Surrogate-model predictions

P42/mnm GeO2(100) on R-3c PrAlO3(01-12) was studied in surrogate r²SCAN+rVV10, where its work of separation equals 1.2 J/m². Within surrogate r²SCAN+rVV10, Mg2Sn (110) grown on RbSmSe2 (10-14) is found to have a work of separation of 0.7 J/m². Within surrogate r²SCAN+rVV10, P63/mmc Lu(10-10) on P-6m2 NbN(10-10) is found to have a work of separation of 3.8 J/m². ZrNi3 (10-10) grown on Ta4N5 (100) was studied in surrogate r²SCAN+rVV10, where its work of separation equals 3.3 J/m².